Source of all values: a machine-learned model estimating the named method's output, not calculations or measurements. Some random noise has been added.

Property: association energy for neutral defects (energy cost of separating the pair); system: Ba on Si's site next to Ta on Si's site in diamond cubic Si (Fd-3m); ML-predicted HSE value: 3.28 eV.
Evaluating the binding energy (positive if they attract) (between neutral defects) for a substitutional Mn atom paired with a substitutional Al atom in Ge with ML-predicted HSE gives about 0.0 eV.
For silicon containing a single Hf interstitial attached to a vacant site bordered by one Al in substitutional positions, the neutral-interstitial binding energy at the ML-predicted HSE level of theory is 2.62 eV.
The predicted association energy (isolated defects minus complex) for neutral pair from neutral constituents for an O interstitial defect neighboring a Cd substitutional in α-Ge, using ML-predicted HSE, is 0.23 eV.
The ML-predicted HSE number for the binding energy (positive if they attract) (between neutral defects) of N on Si's site next to interstitial Cu in zinc-blende SiGe (F-43m, an ordered alloy) is 1.4 eV.
Within the ML-predicted HSE approximation, the pair binding energy for neutral pair from neutral constituents (> 0 is attractive) for a substitutional As dopant complexed with a S interstitial in diamond-cubic Ge takes the value about 0.9 eV.
Using ML-predicted HSE, we find that the interstitial binding energy (relative to the existing neutral cluster and a distant neutral interstitial, positive if bound) for one H atom in an interstitial position bound to a complex of one vacancy and one N on adjoining lattice sites in diamond-cubic Ge (Fd-3m) is 2.34 eV.
Density functional theory with ML-predicted HSE puts the binding energy (> 0 is attractive) for neutral pair from neutral constituents for Ag on Ge's site next to interstitial Co in diamond-cubic Ge (Fd-3m) at 1.1 eV.
The ML-predicted HSE value of the E_b (neutral defects, isolated defects minus complex) for an interstitial vanadium atom adjacent to Ge-site Co in zinc blende SiGe (ordered alloy) is 2.2 eV.
